{"compound": "CsYS2", "space_group": "R-3m", "method": "ML-r2SCAN+rVV10", "remark": "without LO-TO splitting", "highest zone-center phonon frequency [cm⁻¹]": 286}
{"compound": "Rb2Mn3S4", "space_group": "Ibam", "method": "ML-r2SCAN+rVV10", "remark": "without LO-TO splitting", "highest zone-center phonon frequency [cm⁻¹]": 332}
{"compound": "KGd(CO3)2", "space_group": "R-3", "method": "ML-hybrid DFT (HSE06)", "remark": "without LO-TO splitting", "highest zone-center phonon frequency [cm⁻¹]": 1529}
{"compound": "AuAlSeS", "space_group": "R3m", "method": "ML-DFT (r2SCAN)", "remark": "without LO-TO splitting", "highest zone-center phonon frequency [cm⁻¹]": 436}
{"compound": "Sc2Zn4Ga2FeCo9", "space_group": "P4/mmm", "method": "ML-DFT (r2SCAN)", "remark": "without LO-TO splitting", "highest zone-center phonon frequency [cm⁻¹]": 309}
{"compound": "SrCa2BaO4", "space_group": "Pbca", "method": "ML-DFT (r2SCAN)", "remark": "without LO-TO splitting", "highest zone-center phonon frequency [cm⁻¹]": 510}
{"compound": "TbGd4Sc3", "space_group": "Pm-3m", "method": "ML-DFT (r2SCAN)", "remark": "without LO-TO splitting", "highest zone-center phonon frequency [cm⁻¹]": 167}
{"compound": "ScSnSe3", "space_group": "R-3", "method": "ML-r2SCAN+rVV10", "remark": "without LO-TO splitting", "highest zone-center phonon frequency [cm⁻¹]": 270}
{"compound": "Nd2SeO6", "space_group": "I4_1/acd", "method": "ML-r2SCAN+U", "remark": "without LO-TO splitting", "highest zone-center phonon frequency [cm⁻¹]": 823}
{"compound": "NiMoO4", "space_group": "Cmcm", "method": "ML-r2SCAN+U", "remark": "without LO-TO splitting", "highest zone-center phonon frequency [cm⁻¹]": 965}
{"compound": "ZnMn3O4", "space_group": "I-42m", "method": "ML-r2SCAN+U", "remark": "without LO-TO splitting", "highest zone-center phonon frequency [cm⁻¹]": 506}
{"compound": "NaPb2IO6", "space_group": "I4mm", "method": "ML-DFT (r2SCAN)", "remark": "without LO-TO splitting", "highest zone-center phonon frequency [cm⁻¹]": 755}
{"compound": "CoTiO3", "space_group": "Pnma", "method": "ML-r2SCAN+U", "remark": "without LO-TO splitting", "highest zone-center phonon frequency [cm⁻¹]": 733}
{"compound": "TiHfSe4", "space_group": "P2/m", "method": "ML-r2SCAN+rVV10", "remark": "without LO-TO splitting", "highest zone-center phonon frequency [cm⁻¹]": 273}
{"compound": "ZrTeO4", "space_group": "P2/c", "method": "ML-r2SCAN+U", "remark": "without LO-TO splitting", "highest zone-center phonon frequency [cm⁻¹]": 751}
{"compound": "In2Te", "space_group": "Immm", "method": "ML-r2SCAN+U", "remark": "without LO-TO splitting", "highest zone-center phonon frequency [cm⁻¹]": 117}
{"compound": "In3TaTe4", "space_group": "I-43m", "method": "ML-DFT (r2SCAN)", "remark": "without LO-TO splitting", "highest zone-center phonon frequency [cm⁻¹]": 209}
{"compound": "Na2LiRhH4", "space_group": "Cmcm", "method": "ML-DFT (r2SCAN)", "remark": "without LO-TO splitting", "highest zone-center phonon frequency [cm⁻¹]": 1899}
{"compound": "Gd2TiO5", "space_group": "C2/c", "method": "ML-DFT (r2SCAN)", "remark": "without LO-TO splitting", "highest zone-center phonon frequency [cm⁻¹]": 793}
{"compound": "YRu2B2", "space_group": "Pm", "method": "ML-DFT (r2SCAN)", "remark": "without LO-TO splitting", "highest zone-center phonon frequency [cm⁻¹]": 775}
{"compound": "TiMnCuAs", "space_group": "F-43m", "method": "ML-DFT (r2SCAN)", "remark": "without LO-TO splitting", "highest zone-center phonon frequency [cm⁻¹]": 250}
{"compound": "NbCoHg3Rh4", "space_group": "P4/mmm", "method": "ML-DFT (r2SCAN)", "remark": "without LO-TO splitting", "highest zone-center phonon frequency [cm⁻¹]": 244}
{"compound": "MoGe3P5", "space_group": "C2", "method": "ML-r2SCAN+rVV10", "remark": "without LO-TO splitting", "highest zone-center phonon frequency [cm⁻¹]": 429}
{"compound": "Na3ScCr2O6", "space_group": "P-4", "method": "ML-r2SCAN+U", "remark": "without LO-TO splitting", "highest zone-center phonon frequency [cm⁻¹]": 624}